Output of a DFT surrogate for real and hypothetical materials (not calculations).

* K2Te (space group Fm-3m): ML-r2SCAN and r2SCAN+rVV10 static dielectric constant 5.26
* Na3Y(NO2)6 (space group R-3m, no. 166): ML-r²SCAN static dielectric constant 5.92
* AlGaFe4O9 (space group P-3c1, no. 165): ML-r2SCAN+U and HSE06 static dielectric constant 16.8
* BeGaAsTe (space group R3m, no. 160): ML-r2SCAN+rVV10 static dielectric constant 10.9
* Fe11GeOF26 (space group P21/c, no. 14): ML-r2SCAN+U and HSE06 static dielectric constant 7.0
* RbNa3F4 (space group I-42m): ML-r²SCAN static dielectric constant 5.40
* Sr4SeS3O16 (space group C2): ML-r²SCAN static dielectric constant 9.1
* Ac4Dy2ZnO10 (space group Pnma, no. 62): ML-r2SCAN and HSE06 static dielectric constant 23.8